Rough figures, taken from calculations and perturbed at random

GaN in P63mc, interstitially diffusing Fe, q = +2, wurtzite, unpaired electrons: 4 by approximate r2SCAN => energy barrier for diffusion (excluding formation) (within the (0 0 1) plane) 1.05 eV
Si2N2O in Cmc21, migration of interstitial Ar, orthorhombic, charge 0 by approximate r2SCAN => migration enthalpy (along [0 0 1]) 0.88 eV
β-Si3N4, interstitial H carrying total charge -1 by approximate r2SCAN => activation energy for migration (along [0 0 1]) 0.88 eV
monoclinic HfO2, +1 state of interstitial Ru atoms, unpaired electrons: 1 by approximate r2SCAN => kinetic barrier to long-range diffusion (within the (1 0 0) plane) 3.32 eV
zinc-blende GaP, interstitial Cu atom in the +1 charge state by approximate r2SCAN => diffusion barrier (in all three dimensions) 0.38 eV
ZnS in F-43m, indium hopping via vacancies, zinc-blende, on Zn's site, paired with a vacancy of Zn, charge -1 by approximate HSE06 => migration barrier (in all three dimensions) 1.58 eV
germanium, diffusing W interstitials carrying total charge +1, unpaired electrons: 1 by approximate r2SCAN (remark: The search reached its limit of time before it had tried every likely hop, so a lower path is likelier than usual; If the spin changes on the way, to 3 unpaired electrons, the barrier in r2SCAN in the smaller cell could be as low as 0.66 eV) => diffusion barrier (in all three dimensions) 0.75 eV
LaAlO3 in R-3c, migration of interstitial cobalt, rhombohedral, charge 0, unpaired electrons: 1 by approximate r2SCAN => diffusion barrier (in all three dimensions) 1.67 eV
LiTaO3 in R3c, Sn in interstitial configuration, q = +4, rhombohedral by approximate HSE06 (remark: In r2SCAN the search met a form with two or more host atoms on other elements' sites, 2.0 eV under the path's top) => long-range migration barrier (in all three dimensions) 3.97 eV
Ga2O3, +1 state of F on the O site paired with a O vacancy, β-phase by approximate HSE06 => migration enthalpy (along [0 1 0]) 3.47 eV
WS2, Ag_i in charge state +1, bulk 2H by approximate r2SCAN => hopping barrier for long-range diffusion (within the (0 0 1) plane) 0.21 eV